Surrogate-model predictions

Substitutional Sb on the In sublattice paired with an O vacancy in bixbyite In2O3 in Ia-3 was studied in ML-HSE06 (remark: shallow levels aren't counted), where its +3/+2 level relative to the VBM equals 1.77 eV.